This document contains no calculations or measurements, only machine-learned estimates of what each named method would give. Some random noise has been added.

The short answer is that the ML-HSE06 hybrid DFT incremental interstitial binding energy for the defect in diamond cubic Si (Fd-3m) made by adding Ti at an interstitial site to a vacancy whose nearest neighbours include four Zn (remark: all defects neutral) is about 1.8 eV.
The pairing energy (neutral defects, positive = bound) that ML-HSE06 hybrid DFT assigns to a Zn–Ta defect pair (Zn_Ge–Ta_Ge) in zinc-blende SiGe (an ordered alloy) is 1.3 eV.
In this work, the association energy (> 0 is attractive) for neutral defects for the W-Mo pair (W_i–Mo_Ge) in Ge (germanium) at the ML-HSE06 hybrid DFT level is 2.53 eV.
For the sodium-tantalum pair (Na_W–Ta_i) in 2H-WSe2 (P63/mmc, No. 194), the E_bind for neutral defects (energy cost of separating the pair) at the ML-HSE06 hybrid DFT level of theory is 6.15 eV.
The binding energy (positive if they attract) (between neutral defects) that ML-HSE06 hybrid DFT assigns to a complex of a B substitutional on Ga and interstitial C in beta-gallium oxide (C2/m, no. 12) is 1.67 eV.
Within ML-r2SCAN meta-GGA, the film-substrate work of separation (including relaxation, with the impurity remaining on the surface where it is more stable) for La₂SiO₅(1̄01) coated with V(110), with F at a coverage of 0.58 ML at the boundary (remark: not checked against measurements) comes to 0.82 J/m2.
In ML-r2SCAN meta-GGA, the work of separation (relaxed separated slabs minus the joined interface, per unit area, with the impurity on its preferred side) associated with LaOBr(001) covered first with B impurities at 9.3e14 cm⁻² and then with Ag(111) (remark: not checked against measurements) is 0.0 J/m2.
With exchange and correlation described by ML-HSE06 hybrid DFT, the binding energy (positive if they attract) (between neutral defects) for a defect pair of chlorine at an interstitial site and phosphorus at a substitutional site in diamond-cubic Ge is 0.3 eV.
Method: ML-HSE06 hybrid DFT; property: incremental binding energy (separate cluster and interstitial minus the combined complex, all neutral); structure: a single Li interstitial held at the Mg2V cluster in Si-I; value: 1.13 eV.
